Neural-network predictions for known or invented materials (not calculations)

- As1 Sb1 Se3 (space group P21/m, monoclinic): ML-r²SCAN+rVV10 hole mass 0.5 m_e
- Fe3BiO6 (space group R3): ML-r²SCAN+U hole mass 1.7 m_e
- Cs3Tl2PuO6 (space group C2/m): ML-DFT-r2SCAN hole mass 1.9 m_e
- C5H15Cl2NPW (space group P-1, triclinic): ML-r²SCAN+rVV10 hole mass 19 m_e
- Ca2Re7PBr22Cl7 (space group Cc): ML-r²SCAN+rVV10 hole mass 14 m_e
- Ac1 Am3 O14 Ti4 (space group C2/c, monoclinic): ML-r²SCAN+U hole mass 14 m_e
- Li1 Rh1 Sn1 Zr1 (space group F-43m, cubic): ML-DFT-r2SCAN hole mass 0.8 m_e
- Bi1 La2 O12 V3 (space group R3m, rhombohedral): ML-DFT-r2SCAN hole mass 5 m_e
- Cu1 Ho1 O14 Sc4 W2 (space group P-62m, hexagonal): ML-DFT-r2SCAN hole mass 7 m_e
- Cl31 Cs2 Ge1 Rh3 S3 (space group P31c, trigonal): ML-r²SCAN+rVV10 hole mass 15 m_e
- Cl3 Li2 O9 (space group P-1, triclinic): ML-DFT-r2SCAN hole mass 12 m_e
- Ag2 Se6 Ta1 V2 (space group C2/m, monoclinic): ML-r²SCAN+rVV10 hole mass 1.4 m_e